Surrogate-model predictions

{"compound": "Fe(110) on RuO₂(100)", "method": "ML-r2SCAN+rVV10", "remark": "this method has passed no lab check, and failed one on pairs that react", "interface separation energy [J/m2]": 3.78}
{"compound": "cubic LaH₂(111) on top of rhombohedral GaGeTe(0001)", "method": "ML-r2SCAN+rVV10", "remark": "this method failed a lab check: work of separation", "work of separation per unit area [J/m2]": 0.96}
{"compound": "rhombohedral RbNdS₂(0001) on top of orthorhombic GeAsSe(001)", "method": "ML-r2SCAN+rVV10", "work of separation per unit area [J/m2]": 0.27}
{"compound": "cubic Pd(111) on top of monoclinic Ta₆S(101̄)", "method": "ML-r2SCAN+rVV10", "work of separation per unit area [J/m2]": 4.47}
{"compound": "hexagonal CrSb(101̄0) on top of cubic Pr₂O₃(110)", "method": "ML-r2SCAN+rVV10", "remark": "this method failed a lab check: work of separation", "work of separation per unit area [J/m2]": 1.2}
{"compound": "Pm-3m YAg(111) on Pm-3m ThRh3(111)", "method": "ML-r2SCAN+rVV10", "work of separation per unit area [J/m2]": 2.9}
{"compound": "P6/mmm YB2(11-20) on Pnma Mg2SiO4(100)", "method": "ML-r2SCAN+rVV10", "remark": "this method failed a lab check: work of separation", "work of separation per unit area [J/m2]": 1.95}
{"compound": "cubic ScNi₂(110) on top of cubic LaSn₃(100)", "method": "ML-r2SCAN+rVV10", "work of separation per unit area [J/m2]": 3.03}
{"compound": "P-4m2 Si3Ge(210) [diamond structure (310)] on I-42d AgGaSe2(110)", "method": "ML-r2SCAN+rVV10", "work of separation per unit area [J/m2]": 1.52}
{"compound": "CoAl(110) on MgF₂(100)", "method": "ML-r2SCAN+rVV10", "remark": "this method failed a lab check: a work of adhesion's change between two substrates", "interface separation energy [J/m2]": 0.4}
{"compound": "orthorhombic CaPtO₃(010) on top of trigonal HfS₂(0001)", "method": "ML-r2SCAN+rVV10", "work of separation per unit area [J/m2]": 1.04}
{"compound": "tetragonal CoSn₂(100) on top of orthorhombic Cr₃C(001)", "method": "ML-r2SCAN+rVV10", "work of separation per unit area [J/m2]": 3.57}
{"compound": "tetragonal Zr₅Te₄(100) on top of cubic ZrW₂(110)", "method": "ML-r2SCAN+rVV10", "work of separation per unit area [J/m2]": 2.13}
{"compound": "cubic YZn(110) on top of cubic TiC(100)", "method": "ML-r2SCAN+rVV10", "work of separation per unit area [J/m2]": 2.56}
{"compound": "cubic GaSb(110) on top of tetragonal HgI₂(001)", "method": "ML-r2SCAN+rVV10", "work of separation per unit area [J/m2]": 0.17}
{"compound": "tetragonal Pd₄Se(100) on top of cubic ScPt₃(110)", "method": "ML-r2SCAN+rVV10", "work of separation per unit area [J/m2]": 3.58}
{"compound": "P6222 NbGe2(10-10) on I4/mcm Co2B(101)", "method": "ML-r2SCAN+rVV10", "work of separation per unit area [J/m2]": 3.68}
{"compound": "P63/mcm Hf5Ge3(0001) on P-3m1 AgScSe2(0001)", "method": "ML-r2SCAN+rVV10", "remark": "this method failed a lab check: work of separation", "work of separation per unit area [J/m2]": 2.46}
{"compound": "tetragonal TaNi₂(001) on top of cubic HfN(100)", "method": "ML-r2SCAN+rVV10", "work of separation per unit area [J/m2]": 4.22}
{"compound": "cubic LaPd₃(110) on top of orthorhombic GeSe(100)", "method": "ML-r2SCAN+rVV10", "remark": "this method failed a lab check: work of separation", "work of separation per unit area [J/m2]": 1.7}
{"compound": "Pd(001) on Sr-terminated SrVO₃(001)", "method": "ML-r2SCAN+rVV10", "remark": "this method has passed no lab check, and failed one on pairs that react", "interface separation energy [J/m2]": 1.46}
{"compound": "I4/mmm TiAl3(112) on Pm-3m ScPd3(111)", "method": "ML-r2SCAN+rVV10", "work of separation per unit area [J/m2]": 3.77}
{"compound": "Be(0001) on Y2SiO5(−111) (X2 oxyorthosilicate structure)", "method": "ML-r2SCAN+rVV10", "remark": "this method failed a lab check: a work of adhesion's change between two substrates", "interface separation energy [J/m2]": 1.27}
{"compound": "orthorhombic Bi₂O₂S(110) on top of orthorhombic Au₂O₃(100)", "method": "ML-r2SCAN+rVV10", "work of separation per unit area [J/m2]": 2.29}